Estimated by a model fitted to DFT

According to surrogate HSE06, a complex of a single In atom replacing P and an extra F atom between lattice sites at nearest-neighbour separation in zinc-blende InP in F-43m has a charge-conserving binding energy for In_P(0) + F_i(-1) → In_P–F_i(-1) of 0.57 eV.

According to ML-estimated HSE06, the As_S-Ni_i pair in sphalerite (ZnS) has a binding energy (positive if they attract) (between neutral defects) of 1.37 eV.

At the ML-HSE06 hybrid DFT level, a substitutional P impurity paired with a substitutional vanadium impurity in diamond (C) shows a binding energy Eb for (P_C–vanadium_C)^+1 from P_C^+1 + vanadium_C^0 (energy released on pairing) of -0.7 eV.

At the ML-HSE06 level, interstitial C next to interstitial Cu in m-HfO2 shows a binding energy (positive if they attract) (Fermi level at the host's own trapped hole's level) of -3.11 eV.

According to ML-estimated HSE06, interstitial Si with an extra N atom between lattice sites as its nearest neighbour in silicon has a charge-neutral pair binding energy of 3.02 eV.

At the surrogate HSE06 level, a complex of Bi on the C site and a Cr atom at an interstitial site in 4H-SiC shows a binding energy for E_F pinned at the valence band's top of -0.75 eV.

At the estimated HSE06 level, the nearest-neighbour configuration of Te on the O sublattice and substitutional Hf on the Si site in Si2N2O in Cmc21 shows a binding energy associated with Hf_Si(0) + Te_O(+1) → Hf_Si–Te_O(+1) of 0.93 eV.

At the ML-HSE06 level, the Be_Zn substitutional defect in the first coordination shell of Lu occupying one Zn site in wurtzite ZnO shows a binding energy of the neutral pair of 0.17 eV.